Machine-learning estimates, not calculations

formula & system & functional & remark & charge-state transition level (+2/+1) referenced to the VBM [eV] \\
\hline
monoclinic hafnium dioxide & Re_Hf-Zr_Hf & ML-HSE06 & shallow levels aren't counted & 2.56 \\